Crystal; Method; Remark; n-type Schottky barrier [eV]
Ta2Se on Si(110), with segregated C; ML-r2SCAN with HSE06 band edges; this method failed a lab check; 0.43
BP(001) contacted by ZrGa2; ML-r2SCAN with HSE06 band edges; this method failed a lab check; 0.93
O-terminated diamond(111) contacted by TaC; ML-r2SCAN with HSE06 band edges; this method failed a lab check; 3.24
Nb4N5 on Si(001); ML-r2SCAN with HSE06 band edges; this method failed a lab check; 0.59
ZnO(000-1) contacted by Ni2Ge; ML-r2SCAN with HSE06 band edges; this method failed a lab check; 0.05
6H-SiC(0001) contacted by Ti2N; ML-r2SCAN with HSE06 band edges; this method failed a lab check; 1.07
β-Ga2O3(-201) contacted by MoSi2; ML-r2SCAN with HSE06 band edges; this method failed a lab check; -0.08
Hf2Ni on Ge(111); ML-r2SCAN with HSE06 band edges; this method failed a lab check; 0.50
β-Ga2O3(100) contacted by Ir; ML-r2SCAN with HSE06 band edges; this method failed a lab check; 0.77
SiGe(001) contacted by Ca5Sb3; ML-r2SCAN with HSE06 band edges; this method failed a lab check; 0.43
IrSn on AlN(000-1); ML-r2SCAN with HSE06 band edges; this method failed a lab check; 3.20
GaAs(001) contacted by VCoSi; ML-r2SCAN with HSE06 band edges; this method failed a lab check; 0.71
AuGa2 on Si(110); ML-r2SCAN with HSE06 band edges; this method failed a lab check; 0.72
O-terminated diamond(001) contacted by Mg2La; ML-r2SCAN with HSE06 band edges; this method failed a lab check; 3.96
VAu2 on AlN(0001); ML-r2SCAN with HSE06 band edges; this method failed a lab check; 2.60
Pt3Pb on Si(110), with segregated B; ML-r2SCAN with HSE06 band edges; this method failed a lab check; 0.78
TiNi2Ga on O-terminated diamond(111); ML-r2SCAN with HSE06 band edges; this method failed a lab check; 3.51
Si(001) contacted by ScZn; ML-r2SCAN with HSE06 band edges; this method failed a lab check; 0.09
FeGe on CdS(000-1); ML-r2SCAN with HSE06 band edges; this method failed a lab check; 0.25
diamond(001) contacted by ZrRh3; ML-r2SCAN with HSE06 band edges; this method failed a lab check; 4.29
H-terminated diamond(110) contacted by ZrAg; ML-r2SCAN with HSE06 band edges; this method failed a lab check; 4.90
Hf2Cu on Ge(110); ML-r2SCAN with HSE06 band edges; this method failed a lab check; 0.49
InAs(001) contacted by CuGa2; ML-r2SCAN with HSE06 band edges; this method failed a lab check; -0.34
Tl on AlGaN2(000-1); ML-r2SCAN with HSE06 band edges; this method failed a lab check; 3.11